Surrogate-model predictions

{"formula": "Ni3C(10-14) (R-3c)/Ge(110) (Fd-3m) junction", "xc": "ML-predicted r2SCAN+rVV10", "remark": "this method failed a lab check: work of separation", "work of separation [J/m²]": 3.79}
{"formula": "Al(110) (Fm-3m)/Li2S(110) (Fm-3m) junction", "xc": "ML-predicted r2SCAN+rVV10", "remark": "this method failed a lab check: work of separation", "work of separation [J/m²]": 0.85}
{"formula": "TaN(10-10) (P-6m2)/VB2(10-11) (P6/mmm) junction", "xc": "ML-predicted r2SCAN+rVV10", "work of separation [J/m²]": 2.18}
{"formula": "SrMg(100) (Pm-3m)/Cu3Au(100) (Pm-3m) junction", "xc": "ML-predicted r2SCAN+rVV10", "work of separation [J/m²]": 2.48}
{"formula": "LiI(111) (Fm-3m)/InP(110) (F-43m) junction", "xc": "ML-predicted r2SCAN+rVV10", "work of separation [J/m²]": 0.34}
{"formula": "Pm-3m TmAu(100) on P6/mmm NdGa2(0001)", "xc": "ML-predicted r2SCAN+rVV10", "work of separation [J/m²]": 2.84}
{"formula": "I4/mcm Ta2Ni(101) on Fm-3m Al(111)", "xc": "ML-predicted r2SCAN+rVV10", "work of separation [J/m²]": 4.53}
{"formula": "Cd(10-11) (P63/mmc)/Ir3Si4(100) (Pnma) junction", "xc": "ML-predicted r2SCAN+rVV10", "work of separation [J/m²]": 2.13}
{"formula": "TiAl(001) (P4/mmm)/Ta2B(211) (I4/mcm) junction", "xc": "ML-predicted r2SCAN+rVV10", "work of separation [J/m²]": 4.91}
{"formula": "Ni2In3(01-11) (P-3m1)/Th(110) (Fm-3m) junction", "xc": "ML-predicted r2SCAN+rVV10", "work of separation [J/m²]": 2.49}
{"formula": "Hf5Si3(10-10) (P63/mcm)/LaCrO3(100) (Pnma) junction", "xc": "ML-predicted r2SCAN+rVV10", "remark": "this method failed a lab check: work of separation", "work of separation [J/m²]": 3.52}
{"formula": "Pm-3m LaPb3(110) on Pm-3m KTaO3(110)", "xc": "ML-predicted r2SCAN+rVV10", "remark": "this method failed a lab check: work of separation", "work of separation [J/m²]": 1.42}
{"formula": "W5Si3(110) (I4/mcm)/LaCd(110) (Pm-3m) junction", "xc": "ML-predicted r2SCAN+rVV10", "work of separation [J/m²]": 2.74}
{"formula": "Rb2Se(111) (Fm-3m)/SrCO3(100) (Pnma) junction", "xc": "ML-predicted r2SCAN+rVV10", "work of separation [J/m²]": 0.27}
{"formula": "C2/m CoGe(100) on Fm-3m Xe(111)", "xc": "ML-predicted r2SCAN+rVV10", "remark": "this method failed a lab check: work of separation", "work of separation [J/m²]": 0.28}
{"formula": "C2/m Ni3Sn4(100) on F-43m AlP(100)", "xc": "ML-predicted r2SCAN+rVV10", "remark": "this method failed a lab check: work of separation", "work of separation [J/m²]": 2.28}
{"formula": "SrRuO3(100) (Pnma)/HfB2(10-11) (P6/mmm) junction", "xc": "ML-predicted r2SCAN+rVV10", "work of separation [J/m²]": 2.77}
{"formula": "Ba2ZrO4(110) (I4/mmm)/SrMg2N2(10-11) (P-3m1) junction", "xc": "ML-predicted r2SCAN+rVV10", "work of separation [J/m²]": 1.23}
{"formula": "Ti(0001)/MoB(110) (α-MoB structure)", "xc": "ML-predicted r2SCAN+rVV10", "remark": "this method has passed no lab check, and failed one on pairs that react", "work of separation [J/m²]": 4.92}
{"formula": "NiAs(10-10) (P63/mmc)/LaMg3(100) (Fm-3m) junction", "xc": "ML-predicted r2SCAN+rVV10", "work of separation [J/m²]": 2.68}
{"formula": "GaN(10-10) (P63mc)/4H SiC(0001)B junction", "xc": "ML-predicted r2SCAN+rVV10", "work of separation [J/m²]": 3.09}
{"formula": "AlTi4N3(0001) (P63/mmc)/Pd7Se4(100) (P21212) junction", "xc": "ML-predicted r2SCAN+rVV10", "work of separation [J/m²]": 4.22}
{"formula": "P6/mmm LaZn5(10-10) on P63mc GaN(10-10)", "xc": "ML-predicted r2SCAN+rVV10", "remark": "this method failed a lab check: work of separation", "work of separation [J/m²]": 2.57}
{"formula": "Ga(010)/ZnTiO3(10−14) (ilmenite structure)", "xc": "ML-predicted r2SCAN+rVV10", "remark": "this method failed a lab check: a work of adhesion's change between two substrates", "work of separation [J/m²]": 0.85}
{"formula": "TiN(001)/HfSi(210) (FeB structure)", "xc": "ML-predicted r2SCAN+rVV10", "remark": "this method has passed no lab check, and failed one on pairs that react", "work of separation [J/m²]": 1.73}
{"formula": "W(110) (Im-3m)/LaZn(100) (Pm-3m) junction", "xc": "ML-predicted r2SCAN+rVV10", "work of separation [J/m²]": 3.7}
{"formula": "Pm-3n V3Sn(100) on Pm-3m YAg(110)", "xc": "ML-predicted r2SCAN+rVV10", "work of separation [J/m²]": 2.58}
{"formula": "P-3m1 CaMg2Bi2(0001) on R-3m KLaTe2(10-11)", "xc": "ML-predicted r2SCAN+rVV10", "work of separation [J/m²]": 0.42}
{"formula": "Immm V3B4(001) on Fm-3m BaF2(110)", "xc": "ML-predicted r2SCAN+rVV10", "remark": "this method failed a lab check: work of separation", "work of separation [J/m²]": 0.88}
{"formula": "Sb(0001)/Ta2Si(112) (CuAl2 structure)", "xc": "ML-predicted r2SCAN+rVV10", "remark": "this method has passed no lab check, and failed one on pairs that react", "work of separation [J/m²]": 1.58}
{"formula": "Ti6O(10-10) (P-31c)/Hf2Ge(112) (I4/mcm) junction", "xc": "ML-predicted r2SCAN+rVV10", "work of separation [J/m²]": 4.22}
{"formula": "Pb(111) on ZrO2(110) (polar orthorhombic hafnia structure)", "xc": "ML-predicted r2SCAN+rVV10", "remark": "this method failed a lab check: a work of adhesion's change between two substrates", "work of separation [J/m²]": 0.64}